Estimated by a model fitted to DFT

Calculations on migration of the Bi interstitial in rock-salt magnesium oxide (+1 charge state) with estimated DFT-r2SCAN yield a migration barrier of 1.05 eV.

With estimated DFT-HSE06, we obtain for a defect pair of Be replacing Ge and Hf replacing Ge (BeGe–HfGe) in alpha-quartz germania (P3121, no. 152) a pair binding energy for (Be_Ge–Hf_Ge) (q = 0) formed from Be_Ge (q = 0) + Hf_Ge (q = 0) (positive if bound) of 0.8 eV.

With ML-predicted DFT-HSE06, we obtain for B on Hf's site next to Ba on Hf's site in HfZrO4 (Pc) (an ordered alloy) (remark: shallow levels aren't counted) an acceptor level (-/0) above Ev of 1.06 eV.

Calculations on a defect pair of an O-site vacancy and a Li interstitial defect (V_O–Li_i) in monoclinic hafnia with surrogate DFT-HSE06 (remark: shallow levels aren't counted) yield a donor level (0/+) above Ev of 4.76 eV.

Calculations on a defect pair of a C interstitial defect and a Ni interstitial defect (C_i–Ni_i) in zinc-blende SiGe (F-43m, no. 216) (an ordered alloy) with ML-DFT-HSE06 (remark: shallow levels aren't counted) yield a donor level (0/+) above Ev of 0.03 eV.

With surrogate DFT-HSE06, we obtain for Ni migration by the interstitial mechanism in GaN (P63mc) (wurtzite, charge +1) a migration barrier of 0.85 eV.

With surrogate DFT-HSE06, we obtain for a defect pair of Ge replacing C and Mg replacing Si (GeC–MgSi) in 4H-silicon carbide (remark: shallow levels aren't counted) a donor level (0/+) below Ec of 2.67 eV.

Calculations on a defect pair of Cd replacing Ga and a F interstitial defect (Cd_Ga–F_i) in IGZO (P2/m, no. 10) (an ordered alloy) with surrogate DFT-HSE06 (remark: shallow levels aren't counted) yield a double acceptor level (2-/-) above Ev of 1.35 eV.

Calculations on migration of the Fe interstitial in orthorhombic yttrium fluoride (+2 charge state) with ML-DFT-HSE06 yield a migration barrier of 1.42 eV.

With ML-DFT-HSE06, we obtain for a defect pair of F replacing Se and Sc replacing W (FSe–ScW) in 2H-tungsten diselenide a pair binding energy for (F_Se–Sc_W) (q = -1) formed from F_Se (q = +1) + Sc_W (q = -2) (positive if bound) of 1.98 eV.

Calculations on H migration by the vacancy mechanism in Si (Fd-3m) (diamond-cubic, on Si's site, paired with a vacancy of Si, charge -2) with ML-DFT-HSE06 yield a migration barrier of 1.99 eV.

Calculations on Au-vacancy-assisted migration of Au-site Zr in fcc gold with ML-estimated DFT-r2SCAN yield a migration barrier of 1.02 eV.

With ML-estimated DFT-r2SCAN, we obtain for Cr migration by the vacancy mechanism in TiN (Fm-3m) (rock-salt, on N's site, paired with a vacancy of N) a migration barrier of 3.69 eV.

With ML-estimated DFT-r2SCAN, we obtain for Zn-vacancy-assisted migration of Zn-site P in wurtzite zinc oxide (-1 charge state) a migration barrier of 2.4 eV.

Calculations on O-vacancy-assisted migration of O-site N in monoclinic zirconium dioxide (+3 charge state) with estimated DFT-r2SCAN yield a migration barrier of 1.83 eV.

With ML-estimated DFT-HSE06, we obtain for a defect pair of Sn replacing Al and a Cl interstitial defect (Sn_Al–Cl_i) in wurtzite aluminum nitride (P63mc, no. 186) a pair binding energy for neutral pair from neutral constituents (positive if bound) of 2.35 eV.

Calculations on a defect pair of a Cl interstitial defect and a H interstitial defect (Cl_i–H_i) in diamond (carbon) with estimated DFT-HSE06 (remark: shallow levels aren't counted) yield a double donor level (+/2+) above Ev of 0.02 eV.

With ML-predicted DFT-HSE06, we obtain for a defect pair of O replacing As and O replacing As (OAs–OAs) in zinc-blende gallium arsenide (remark: shallow levels aren't counted) a transition level (0/2+) above Ev of 0.48 eV.

With ML-estimated DFT-HSE06, we obtain for a defect pair of Al replacing Ti and B replacing Ti (AlTi–BTi) in anatase (titanium dioxide) a pair binding energy for neutral pair from neutral constituents (positive if bound) of 0.93 eV.

Calculations on O-vacancy-assisted migration of O-site As in θ-aluminum oxide (-1 charge state) with ML-DFT-r2SCAN yield a migration barrier of 4.14 eV.

Calculations on a defect pair of Ga replacing P and a P-on-In antisite defect (GaP–PIn) in zinc-blende indium phosphide (F-43m, no. 216) with estimated DFT-HSE06 yield a pair binding energy for (Ga_P–P_In) (q = 0) formed from Ga_P (q = -1) + P_In (q = +1) (positive if bound) of 2.19 eV.

Calculations on Be-vacancy-assisted migration of Be-site Y in wurtzite beryllium oxide (-1 charge state) with ML-DFT-HSE06 yield a migration barrier of 2.48 eV.

With surrogate DFT-HSE06, we obtain for a defect pair of C replacing Ga and Sc replacing Ga (CGa–ScGa) in β-gallium(III) oxide (remark: shallow levels aren't counted) a double donor level (+/2+) below Ec of 3.68 eV.

With ML-predicted DFT-HSE06, we obtain for Hf on La's site next to interstitial Na in hexagonal La2O3 (P-3m1) a pair binding energy for neutral pair from neutral constituents (positive if bound) of 0.74 eV.